Estimates, from a fitted model

Lab notebook, p. 12: RbIn3Cr2O8(OH)6 (R-3m), ML-estimated unit-cell parameter c = 1.32 nm
Lab notebook, p. 12: the cesium copper fluoride CsCuF3, ML-estimated volume per atom = 16.51 Å³
Lab notebook, p. 12: the rubidium iridium oxide RbIr4O8, ML-estimated characteristic Debye temperature = 418 kelvin
Lab notebook, p. 12: the Mg-Cu compound Mg3Cu7, ML-estimated melting temperature = 975 K
Lab notebook, p. 12: Sr3Cu2(ClO2)2 (space group I4/mmm), ML-estimated thermal conductivity κ = 6.2 W/mK
Lab notebook, p. 12: PPdRh, ML-estimated modulus of elasticity = 180 GPa
Lab notebook, p. 12: ZnAlSiO4(OH), ML-estimated energy of formation = -2.67 eV/at.
Lab notebook, p. 12: the Sr-Sn-In compound SrSnIn (P4/nmm), ML-estimated lattice constant a = 0.434 nm
Lab notebook, p. 12: Tb2CdTe4, ML-estimated lattice part of the thermal conductivity = 1.27 W/(m K)
Lab notebook, p. 12: SOF2, ML-estimated energy of formation = -1.39 eV/at.
Lab notebook, p. 12: the beryllium aluminum antimonide Be3AlSb3, ML-estimated thermal conductivity κ = 7.8 W/mK
Lab notebook, p. 12: BaO3Tc (Pnma), ML-estimated nanoindentation hardness = 5.9 GPa